README: all listed values are machine-learned estimates of what the stated method would give and should not be cited as calculations or measurements. Some random noise has been added.

For reference, the ML-estimated r2SCAN bulk-to-interface transfer energy (dopant energy at the best interface site minus that in the semiconductor) for Hf at an interstitial site sitting between the amorphous ScTaO4 film and the Si(001) surface (remark: an idealized interface; a learned potential made the glass) is -2.7 eV.
Result for an extra S atom between lattice sites sitting between the VPd3 film and the SiGe(001) surface (remark: an idealized interface), ML-estimated r2SCAN level, segregation energy per dopant atom: about -2.11 eV.
The relaxed separation work that ML-estimated r2SCAN+rVV10 assigns to TiN(001) bonded to TaN-ended Ta2N(11-21) (ε-Fe2N structure) with a sheet density of 8.8e14 F atoms per cm² in between (remark: this method has passed no lab check, and failed one on pairs that react) is 0.9 J/m2.
In this work, the neutral complex binding energy for Si with one Ni atom in an interstitial position sitting right next to La substituting for Si at the ML-estimated HSE06 level is about 1.9 eV.
In the case of the AuAl2 (fluorite type)/Si(001) heterointerface hosting an extra C atom between lattice sites (remark: an idealized interface), the minimum segregation energy (interface minus semiconductor interior, at the most favourable site) from ML-estimated r2SCAN is about -2.0 eV.
For a system consisting of one vanadium atom in place of a host Al atom in the first coordination shell of a single Au interstitial in AlN (remark: all defects neutral), the ML-estimated HSE06 pair binding energy is 3.0 eV.
The short answer is that the ML-estimated HSE06 neutral-pair binding energy (positive when the pair is more stable than its separate neutral parts) for SnO (P4/nmm) containing the Sb_O substitutional defect and P occupying one O site as nearest neighbours is about 0.59 eV.
